Estimated by a model fitted to DFT

Compound	Functional	Remark	Work of separation [J/m²]
Pt(001) in contact with TiB(101) (FeB structure)	surrogate r2SCAN+rVV10	this method has passed no lab check, and failed one on pairs that react	5.1
cubic SrZrO$_3$(100) with a hexagonal CdSe(10$\bar{1}$0) overlayer	surrogate r2SCAN+rVV10	-	0.8
NaLuS$_2$(0001) with a CuBr(111)A overlayer	surrogate r2SCAN+rVV10	-	0.5
RbTmO$_2$(10$\bar{1}$4) with a CaGa$_2$As$_2$(10$\bar{1}$4) overlayer	surrogate r2SCAN+rVV10	-	0.9
Si$_3$Ge(110) [diamond structure (100)] with a Cs$_2$S$_3$(010) overlayer	surrogate r2SCAN+rVV10	-	0.9
P63/mmc NiSb(10-11) on C2/m Ni3Sn4(001)	surrogate r2SCAN+rVV10	-	2.9
Fe$_3$Al(100) with a NbIr$_3$(100) overlayer	surrogate r2SCAN+rVV10	-	6.2
Bi(01$\bar{1}$2) with a Li(110) overlayer	surrogate r2SCAN+rVV10	-	1.4
FeNi(101) with a NbIr(101) overlayer	surrogate r2SCAN+rVV10	-	4.4
hexagonal C(0001) with a Nb$_3$Ge(111) overlayer	surrogate r2SCAN+rVV10	-	1
F-43m AlP(110) on I-42d ZnGeP2(101)	surrogate r2SCAN+rVV10	-	1.2
HgF$_2$(110) with a KHoS$_2$(10$\bar{1}$4) overlayer	surrogate r2SCAN+rVV10	-	1.4
ScGe(111) with a DyH$_2$(111) overlayer	surrogate r2SCAN+rVV10	-	1.5
Tc(10$\bar{1}$0) with a VIr$_3$(100) overlayer	surrogate r2SCAN+rVV10	-	6.2
hexagonal Co(0001) with a RuB$_2$(001) overlayer	surrogate r2SCAN+rVV10	-	3
Ba(110) in contact with TiO$_2$(001) (anatase structure)	surrogate r2SCAN+rVV10	this method failed a lab check: a work of adhesion's change between two substrates	1.9
ZrTe$_3$(001) with a NbP(001) overlayer	surrogate r2SCAN+rVV10	-	2.3
C2/m NbAs2(10-1) on Pbam Ti9Se2(010)	surrogate r2SCAN+rVV10	-	1.9
R-3m RbSmO2(10-14) on Cmcm DyCl3(010)	surrogate r2SCAN+rVV10	-	0.8
Sr(001) in contact with B-terminated YB$_2$(0001) (aluminium diboride structure)	surrogate r2SCAN+rVV10	this method has passed no lab check, and failed one on pairs that react	2.9
P4/mbm RbAlF4(001) on Cmcm Ca3VN3(100)	surrogate r2SCAN+rVV10	-	0.4
Sb(0001) in contact with NaF(001) (rock salt structure)	surrogate r2SCAN+rVV10	this method failed a lab check: a work of adhesion's change between two substrates	0.2
Immm V3B4(001) on Pm-3m LaZn(110)	surrogate r2SCAN+rVV10	-	3.2
Al$_3$Sc(111) in contact with GeO$_2$(110) (rutile structure)	surrogate r2SCAN+rVV10	this method failed a lab check: a work of adhesion's change between two substrates	1.8